| compound | symmetry | system | functional | surface energy per unit area [J/m^2] |
|---|---|---|---|---|
| Bi3PS6 | Cmc21 | (110) surface | ML-r2SCAN+rVV10 | 0.31 |
| Hf5TaSn4 | Cm | (100) surface | ML-r²SCAN | 1.47 |